A fitted model's guesses for possibly hypothetical materials (not calculations).

ML-r2SCAN gives Au2Ru2B(01-11) surface in P-3m1, No. 164 a work function Φ of 5.1 eV.

ML-r2SCAN predicts that Ti2TaHfLi10N9(0001) surface in P-3, No. 147 has a surface energy σ of 0.5 J/m2.

ML-r2SCAN gives amorphous Al73Ta17Ge10 oxide (remark: a learned potential made the glass) an estimated E_g including tail states of 4.0 eV.

ML-r²SCAN, averaged at 300 K, over all directions gives PbMo4O9 in C2/c an average effective mass of holes of 3.0 m0.

ML-r2SCAN predicts that non-crystalline N-P-Al (30 at.% P and 13 at.% Al, balance N) (remark: a learned potential made the glass) has a formation energy E_f of -1.0 eV/atom.

ML-r2SCAN gives K3GaO3 in C2/m a high-frequency dielectric constant of 2.7.

ML-HSE06 gives WRbSbO6 in Ima2, No. 46 an estimated energy band gap of 4.5 eV.

ML-r²SCAN+rVV10 predicts that CdC4HO4P3·2H2O in P21/c has an incompressibility of 29 GPa.

ML-r²SCAN+rVV10 predicts that the (001) surface of SnSe2O6F2 in P21/c (from the bulk band edges) has an IP of 8.6 eV.

ML-r²SCANh predicts that YN in Fm-3m, No. 225 (remark: without LO-TO splitting) has a highest Γ-point phonon frequency of 213 cm-1.

ML-r²SCAN on a learned potential's paths gives Nb vacancy hopping in CdW8Nb in C2/m, No. 12 (path: the easiest) a migration energy barrier of 2.4 eV.

ML-r2SCAN predicts that a ScNi contact on InAlP2(001) has an interface energy E_int of -0.9 J/m2.

an ML model of the study of adsorption in HSE06+D4 (starting from r²SCAN's structures) predicts that Zn12Sr(112) surface in I4/mmm, No. 139 has a ΔE_ads(NH3) at the HSE06-D4 level of -0.8 eV.

ML-r²SCAN+rVV10 gives Cm ScAl3N4(010) [wurtzite (11-20)] on an I4_1/amd Mo2N(001) substrate, fit 2 (remark: this method failed a lab check) a W_sep of 3.0 J/m2.

ML-r2SCAN predicts that Dy3NbO3 in C2/m has an incompressibility of 138 GPa.

ML-HSE06 predicts that Sc2SeS2 in C2/c, No. 15 has an estimated energy band gap of 2.1 eV.

ML-HSE06 gives AgSrTeF(102) surface in P4/nmm, No. 129 (from the bulk band edges) an IP of 4.6 eV.

ML-r²SCAN+U predicts that NiC2Te2O10 in P-1, No. 2 has a hole effective mass of 3.2 m0.

ML-r2SCAN gives Sn2CoSc in P4/nmm, No. 129 a shear elastic modulus of 44 GPa.

ML-r2SCAN predicts that Zn2CdBeP4 in Pmn2_1, No. 31 has an optical dielectric constant calculated with r2SCAN of 11.

ML-r2SCAN gives the (11-2) surface of Ba4RhPt in C2/c a r²SCAN adsorption energy of CO of -1.7 eV.

ML-r²SCAN+rVV10 predicts that Ti2CrSe6 in Cmcm, No. 63 has an incompressibility of 38 GPa.

ML-r²SCAN+rVV10 with HSE06 band edges predicts that Pmmn Cu3Al(001) deposited on P4_12_12 ThO2(101) (remark: this method failed a lab check) has a Φ_Bn of 2.2 eV.

ML-r2SCAN predicts that Na2CaO4 in I-42d, No. 122 has a ΔH_f of -1.6 eV/atom.